Machine-learning estimates, not calculations

ML-estimated r2SCAN gives Y migration by the interstitial mechanism in BN [F-43m] (zinc-blende, charge +3) a long-range migration barrier of 2.53 eV.
surrogate HSE06 gives Si on the In sublattice and P substituting for In side by side in InGaZnO4 [P2/m] (an ordered alloy) a binding energy, neutral complex from neutral partners of 0.5 eV.
ML-estimated HSE06 predicts that Te on Si's site next to interstitial Mn in 4H-SiC (remark: shallow levels aren't counted) has a ε(0/-1) measured down from the conduction band edge of 0.01 eV.
ML-estimated HSE06 gives La on Al's site next to La on Al's site in θ-Al2O3 an energy lowering upon pairing, La_Al(+1) + La_Al(+1) → La_Al–La_Al(+2) of 0.09 eV.
ML-estimated HSE06 predicts that tungsten migration by the interstitial mechanism in SnO2 [P42/mnm] (rutile, charge +5) has an energy barrier for diffusion (excluding formation) of 1.51 eV.
ML-predicted HSE06 predicts that a nearest-neighbor pair of a Fe_i interstitial and substitutional C on the Hf sublattice in HfO2 [Pca21] (remark: shallow levels aren't counted) has a transition level above valence band (-2/-4) of 5.02 eV.
ML-predicted r2SCAN predicts that the -3 state of the Zn_Ga–V_Ga complex in Ga2O3 [C2/m] (β-phase) has a migration barrier of 2.08 eV.
ML-predicted HSE06 predicts that a complex of Se in place of one Si atom and an extra, interstitial Li atom in Si-I (remark: shallow levels aren't counted) has a location of ε(+2/+1) above the valence band edge of 0.18 eV.
ML-predicted HSE06 gives the Ge_Si-Zn_Si complex in α-quartz SiO2 a defect-pair binding energy for Ge_Si(0) + Zn_Si(0) → Ge_Si–Zn_Si(0) of 0.26 eV.
ML-estimated HSE06 gives Zn on In's site next to interstitial Fe in bixbyite In2O3 [Ia-3] an energy lowering upon pairing, Zn_In(-1) + Fe_i(+1) → Zn_In–Fe_i(0) of 0.93 eV.
ML-HSE06 gives the Ta_Ca-V_F pair in fluorite CaF2 a binding energy (positive if they attract) (Ta_Ca(-1) + v_F(-1) → Ta_Ca–v_F(-2)) of 1.16 eV.
ML-predicted HSE06 predicts that Te occupying one Ge site and Ti occupying one Ge site side by side in diamond-cubic Ge [Fd-3m] has a binding energy of the neutral pair of 0.27 eV.
ML-estimated HSE06 predicts that the first-neighbour pair formed by Sc occupying one Ga site and one Te atom in place of a host N atom in wurtzite GaN (remark: shallow levels aren't counted) has a ε(+2/+1) referenced to the valence band edge of 0.31 eV.
ML-predicted HSE06 gives a single Cu interstitial immediately neighbouring Be substituting for Ga in cubic GaSb a binding energy (Fermi level at mid-gap) of 0.36 eV.
ML-estimated HSE06 gives the F_i defect next to the Sn-on-Zr substitution in monoclinic ZrO2 a binding energy (positive if they attract) (Fermi level at the host's own trapped hole's level) of -0.03 eV.
surrogate HSE06 predicts that a nearest-neighbor pair of nitrogen in place of one oxygen atom and a boron atom occupying an yttrium site in cubic Y2O3 [Ia-3] has an energy lowering upon pairing, B_Y(+1) + N_O(+4) → B_Y–N_O(+5) of 1.95 eV.
ML-predicted HSE06 predicts that the nearest-neighbour pair of Al substituting for N and interstitial K in wurtzite AlN [P63mc] (remark: shallow levels aren't counted) has a ε(+1/0) referenced to the valence band edge of 3.48 eV.
surrogate r2SCAN predicts that S interstitial with charge -2 in GaAs (zinc-blende) has a hopping barrier for long-range diffusion of 1.1 eV.
ML-predicted HSE06 gives a nearest-neighbor pair of Ga in place of one O atom and a Ga atom occupying a Hf site in zircon-type HfSiO4 a charge-conserving binding energy for Ga_Hf(-1) + Ga_O(0) → Ga_Hf–Ga_O(-1) of 1.39 eV.
ML-estimated HSE06 predicts that the Br_Te-In_Cd complex in zinc-blende CdTe has a Fermi-level-dependent binding energy at the valence band's top of -0.28 eV.
ML-HSE06 gives iron at a zirconium site paired with titanium on the hafnium site in Hf0.5Zr0.5O2 in hafnia's polar orthorhombic form, with Hf and Zr in alternate (001) planes (remark: shallow levels aren't counted) a thermodynamic +3/+2 level above the valence band of 0.32 eV.
ML-predicted HSE06 gives Na on Mg's site next to Ni on Mg's site in rock-salt MgO a binding energy (positive if they attract) (Na_Mg(-1) + Ni_Mg(-1) → Na_Mg–Ni_Mg(-2)) of -0.31 eV.
ML-HSE06 predicts that a V_N vacancy beside an In_Si substitution in β-Si3N4 has an energy released by the reaction In_Si(-1) + v_N(-1) → In_Si–v_N(-2) of 0.87 eV.
surrogate HSE06 gives the +2 state of Mg atom at an interstitial site in zinc-blende ZnTe a kinetic barrier to long-range diffusion of 0.85 eV.